Estimates for ideal, clean interfaces

F-43m GaAs(110) on Pnma LaRhO3(001) was studied in ML-r2SCAN+rVV10, where its work of separation (WoS) equals 1.81 J/m².